# Learned estimates of DFT results for materials that may not exist (not simulated directly)

Crystal  Method  Remark  Work of separation [J/m²]
hexagonal CuS (0001)/wurtz-stannite AgCd₂GaS₄ (010) interface  ML-r2SCAN+rVV10  this method failed a lab check  0.77
monoclinic VS₄ (111̄)/cubic GaN (110) interface  ML-r2SCAN+rVV10  this method failed a lab check  0.63
L10 MnPt (001)/trigonal CaMg₂N₂ (0001) interface  ML-r2SCAN+rVV10  this method failed a lab check  1.69
Fm-3m Co2MnGe(110) on P-4m2 InGaSb2(100) [zincblende (110)]  ML-r2SCAN+rVV10  this method failed a lab check  1.92
C2/c SnNb2O6(100) on C2/c Bi2Se3O10(110)  ML-r2SCAN+rVV10  this method failed a lab check  0.39
Immm V3B4(001) on P42/mnm TiO2(100)  ML-r2SCAN+rVV10  this method failed a lab check  2.57
tetragonal TaAs (001)/orthorhombic BaSiO₃ (001) interface  ML-r2SCAN+rVV10  this method failed a lab check  1.15
rhombohedral NaRhO₂ (0001)/monoclinic MoO₂ (101̄) interface  ML-r2SCAN+rVV10  this method failed a lab check  1.02
half-Heusler YPtSb (100)/tetragonal AgGaS₂ (101) interface  ML-r2SCAN+rVV10  this method failed a lab check  1.29
orthorhombic BaPbO₃ (121)/cubic HfW₂ (111) interface  ML-r2SCAN+rVV10  this method failed a lab check  5.50
cubic NaF (100)/cubic BaO (100) interface  ML-r2SCAN+rVV10  this method failed a lab check  0.35
L12 ThRh₃ (111)/antiperovskite Ti₃InN (111) interface  ML-r2SCAN+rVV10  this method failed a lab check  4.46
cubic TiW (110) [bcc (110)]/fluorite CaF₂ (111) interface  ML-r2SCAN+rVV10  this method failed a lab check  0.74
hexagonal Ru₂B₃ (101̄1)/cubic FeCo (110) interface  ML-r2SCAN+rVV10  this method failed a lab check  4.52
tetragonal MnIr (110)/orthorhombic PtGeSe (010) interface  ML-r2SCAN+rVV10  this method failed a lab check  2.46
F-43m GaAs(110) on P-4m2 AlTlP2(100) [zincblende (110)]  ML-r2SCAN+rVV10  this method failed a lab check  1.82